Formula  Method  Remark  Young's modulus [GPa]
amorphous Al66Mg19B11Ti4 oxide  ML-r2SCAN+rVV10  a learned potential made the glass  131
glassy Fe₀.₇₅Mo₀.₁₃Cu₀.₁₂  ML-DFT (r2SCAN)  a learned potential made the glass; the modulus is about 15% above a fully relaxed glass's  142
amorphous SiO₂-Y₂O₃ (molar ratio 71.8:28.2)  ML-r2SCAN+rVV10  a learned potential made the glass  89
amorphous Al51Zr25Hf24 oxide  ML-r2SCAN+rVV10  a learned potential made the glass  149
glassy Fe₀.₇₇Si₀.₁₄B₀.₀₉  ML-DFT (r2SCAN)  a learned potential made the glass; the modulus is about 15% above a fully relaxed glass's  160
amorphous B at 3.254 g/cm³  ML-r2SCAN+rVV10  a learned potential made the glass  581
Si₀.₄₂La₀.₃₉Al₀.₁₂Hf₀.₀₇O₁.₇₄₅ glass  ML-r2SCAN+rVV10  a learned potential made the glass  82
In₀.₅₁Sn₀.₂₈Zn₀.₂₁O₁.₅₃ glass  ML-r2SCAN+rVV10  a learned potential made the glass  111